Neural-network predictions for materials that may not exist (not first-principles results):

SnO(001)–Sr(111) interface
functional: ML-r2SCAN+rVV10
remark: this method failed a lab check
ideal work of separation: 0.6 J/m^2

amorphous S93P7 oxide
functional: ML-DFT-r2SCAN
remark: a learned potential made the glass
static dielectric constant: 6.1